Values estimated by a neural network for materials that may not exist (not calculations):

Cl on O's site in ZnWO3F2 (Cmcm) (in the growth that favours it most) was studied in ML-r2SCAN with HSE06 band edges (remark: further charges may be stable), where its formation energy (EF = Eg/2) equals 0.12 eV.

An As_Se center in Mg18GeSe13S6 (R-3) was studied in an ML model of the study of a defect (r2SCAN+rVV10, against HSE06's band edges, with one trapped carrier's self-interaction removed) (remark: further charges may be stable), where its defect formation energy for a midgap Fermi level, minimized over the allowed atomic chemical potentials equals 0.86 eV.

Within an ML model of the study of a defect (r2SCAN+rVV10, against HSE06's band edges), a H_i center in BiAuCaBa (F-43m) (remark: further charges may be stable) is found to have a defect formation energy for a midgap Fermi level, minimized over the allowed atomic chemical potentials of 1.10 eV.

Within ML-r2SCAN with HSE06 band edges, a V_Ge center in ZnCu2GeSe2S2 (C2) (at the allowed chemical potentials that minimize its formation energy) (remark: further charges may be stable) is found to have a formation energy (EF = Eg/2) of 3.42 eV.